{"formula": "Bi in the Cu matrix (T = 500 K)", "xc": "ML-DFT (r2SCAN)", "free energy change per solute atom on segregation from the bulk to grain boundaries [eV]": -1.0}
{"formula": "I in the W matrix (T = 600 K)", "xc": "ML-DFT (r2SCAN)", "free energy change per solute atom on segregation from the bulk to grain boundaries [eV]": -2.4}
{"formula": "Ca-doped hcp-Co at 600 K", "xc": "ML-DFT (r2SCAN)", "free energy change per solute atom on segregation from the bulk to grain boundaries [eV]": -1.4}
{"formula": "Ga in the Ru matrix (T = 550 K)", "xc": "ML-DFT (r2SCAN)", "free energy change per solute atom on segregation from the bulk to grain boundaries [eV]": -0.5}
{"formula": "Ba in the Al matrix (T = 850 K)", "xc": "ML-DFT (r2SCAN)", "free energy change per solute atom on segregation from the bulk to grain boundaries [eV]": -2.2}
{"formula": "Co in hcp Co at 500 K", "xc": "ML-DFT (r2SCAN)", "free energy change per solute atom on segregation from the bulk to grain boundaries [eV]": -0.1}
{"formula": "Tl in Co at 750 K", "xc": "ML-DFT (r2SCAN)", "free energy change per solute atom on segregation from the bulk to grain boundaries [eV]": -0.9}
{"formula": "Tc in Ru at 550 K", "xc": "ML-DFT (r2SCAN)", "free energy change per solute atom on segregation from the bulk to grain boundaries [eV]": -0.1}
{"formula": "O in the Ti matrix (T = 750 K)", "xc": "ML-DFT (r2SCAN)", "free energy change per solute atom on segregation from the bulk to grain boundaries [eV]": -0.1}
{"formula": "B in the Pd matrix (T = 750 K)", "xc": "ML-DFT (r2SCAN)", "free energy change per solute atom on segregation from the bulk to grain boundaries [eV]": -0.3}
{"formula": "Ta in the W matrix (T = 400 K)", "xc": "ML-DFT (r2SCAN)", "free energy change per solute atom on segregation from the bulk to grain boundaries [eV]": -0.3}
{"formula": "Li in the Rh matrix (T = 850 K)", "xc": "ML-DFT (r2SCAN)", "free energy change per solute atom on segregation from the bulk to grain boundaries [eV]": -0.3}
{"formula": "B in the Al matrix (T = 450 K)", "xc": "ML-DFT (r2SCAN)", "free energy change per solute atom on segregation from the bulk to grain boundaries [eV]": -0.9}
{"formula": "Ti-doped hcp-Co at 700 K", "xc": "ML-DFT (r2SCAN)", "free energy change per solute atom on segregation from the bulk to grain boundaries [eV]": -0.3}
{"formula": "P in the Al matrix (T = 750 K)", "xc": "ML-DFT (r2SCAN)", "free energy change per solute atom on segregation from the bulk to grain boundaries [eV]": -0.6}
{"formula": "In in the Cu matrix (T = 500 K)", "xc": "ML-DFT (r2SCAN)", "free energy change per solute atom on segregation from the bulk to grain boundaries [eV]": -0.6}
{"formula": "Sr in the Ti matrix (T = 550 K)", "xc": "ML-DFT (r2SCAN)", "free energy change per solute atom on segregation from the bulk to grain boundaries [eV]": -0.5}
{"formula": "Co in the Ti matrix (T = 900 K)", "xc": "ML-DFT (r2SCAN)", "free energy change per solute atom on segregation from the bulk to grain boundaries [eV]": -0.7}
{"formula": "N in the Au matrix (T = 600 K)", "xc": "ML-DFT (r2SCAN)", "free energy change per solute atom on segregation from the bulk to grain boundaries [eV]": -0.3}
{"formula": "Sb in the Au matrix (T = 450 K)", "xc": "ML-DFT (r2SCAN)", "free energy change per solute atom on segregation from the bulk to grain boundaries [eV]": -0.4}
{"formula": "Ba in the Ti matrix (T = 650 K)", "xc": "ML-DFT (r2SCAN)", "free energy change per solute atom on segregation from the bulk to grain boundaries [eV]": -0.6}
{"formula": "As in the Al matrix (T = 500 K)", "xc": "ML-DFT (r2SCAN)", "free energy change per solute atom on segregation from the bulk to grain boundaries [eV]": -0.5}
{"formula": "I in Al at 650 K", "xc": "ML-DFT (r2SCAN)", "free energy change per solute atom on segregation from the bulk to grain boundaries [eV]": -1.8}
{"formula": "Si in Ni at 850 K", "xc": "ML-DFT (r2SCAN)", "free energy change per solute atom on segregation from the bulk to grain boundaries [eV]": -0.4}